Estimates from a network trained on simulations (not simulated directly).

With ML-HSE06, we obtain for Fe at the Sn position in tin(II) monofluorophosphate in P2₁/c (remark: further charges may be stable) a (0/1-) CTL above the VBM of 3.30 eV. With ML-r2SCAN with HSE06 band edges, we obtain for B on C's site in Al4CO4 in Cmc21 (remark: further charges may be stable) a (0/1-) CTL above the VBM of 2.86 eV. Calculations on Ni at the Sn position in Pt₂SnO₆ in Pm with ML-r2SCAN with HSE06 band edges (remark: further charges may be stable) yield a (0/1-) CTL above the VBM of 1.23 eV. With ML-r2SCAN+rVV10 with HSE06 band edges, we obtain for Tl at the Hf position in Hf₅Be₂Sn₃S₁₅ in P2₁/m (remark: further charges may be stable) a (0/1-) CTL above the VBM of 0.22 eV. With ML-HSE06, we obtain for Cu at the Zn position in zinc(II) selenide in F4̄3m (remark: further charges may be stable) a (0/1-) CTL above the VBM of 0.87 eV. With ML-r2SCAN+rVV10 with HSE06 band edges, we obtain for N at the S position in CdAlSbS in R3m (remark: further charges may be stable) a (0/1-) CTL above the VBM of 0.01 eV. Calculations on O at the F position in potassium silicofluoride in Fm3̄m with ML-HSE06 (remark: further charges may be stable) yield a (0/1-) CTL above the VBM of 5.04 eV. Calculations on Li at the Ca position in C2S in I4/mmm with ML-HSE06 (remark: further charges may be stable) yield a (0/1-) CTL above the VBM of 0.40 eV. With ML-r2SCAN with HSE06 band edges, we obtain for Li at the Zn position in Sr₂ZnO₃ in I4̄2d (remark: further charges may be stable) a (0/1-) CTL above the VBM of 0.88 eV. Calculations on Zr at the Sb position in bismuth antimonate in C2/c with ML-HSE06 (remark: further charges may be stable) yield a (0/1-) CTL above the VBM of 0.75 eV. With ML-HSE06, we obtain for N at the Se position in Ag₂Ga₂TeSe₃ in C2 (remark: further charges may be stable) a (0/1-) CTL above the VBM of 0.04 eV. Calculations on N at the O position in magnesium aluminum oxide in Pnma with ML-r2SCAN with HSE06 band edges (remark: further charges may be stable) yield a (0/1-) CTL above the VBM of 2.06 eV. Calculations on In at the La position in double perovskite La₂MgGeO₆ with ML-HSE06 (remark: further charges may be stable) yield a (0/1-) CTL above the VBM of 4.44 eV. With ML-HSE06, we obtain for Se on the P site in Ba₃(GaSe₃)P in P6₃/mmc (remark: further charges may be stable) a (0/1-) CTL above the VBM of 1.61 eV. With ML-r2SCAN+rVV10 with HSE06 band edges, we obtain for P on S's site in KTbS2 in R-3m (remark: further charges may be stable; 4f levels left out) a (0/1-) CTL above the VBM of 1.30 eV. With ML-r2SCAN with HSE06 band edges, we obtain for C at the O position in monoclinic perovskite bismuth scandate (remark: further charges may be stable) a (0/1-) CTL above the VBM of 2.52 eV. Calculations on O on F's site in CsAu2F7 in C2/c with ML-r2SCAN with HSE06 band edges (remark: further charges may be stable) yield a (0/1-) CTL above the VBM of 3.14 eV. Calculations on interstitial Cu in RuPS in P21/c with ML-DD-RSH-CAM (remark: further charges may be stable) yield a (0/1-) CTL above the VBM of 1.23 eV. With ML-HSE06, we obtain for Li at the Zn position in Cd₂ZnSe₃ in Imm2 (remark: further charges may be stable) a (0/1-) CTL above the VBM of 0.03 eV. With ML-DD-RSH-CAM, we obtain for an As monovacancy in Sr₂Sn₂AsP₃ in C2 (remark: further charges may be stable) a (0/1-) CTL above the VBM of 0.89 eV. Calculations on Co at the Mo position in Cu₂MoO₄ in Fddd with ML-DD-RSH-CAM (remark: further charges may be stable) yield a (0/1-) CTL above the VBM of 1.24 eV. With ML-DD-RSH-CAM, we obtain for S at the F position in NH₄CsF₂ in Pnma (remark: further charges may be stable) a (0/1-) CTL above the VBM of 6.82 eV. With ML-DD-RSH-CAM, we obtain for a Si self-interstitial in Al₂SiO₅ in Pnnm (remark: further charges may be stable) a (0/1-) CTL above the VBM of 7.26 eV. With ML-r2SCAN with HSE06 band edges, we obtain for a Gd self-interstitial in Gd₃AlO₆ in Cmc2₁ (remark: further charges may be stable) a (0/1-) CTL above the VBM of 5.35 eV.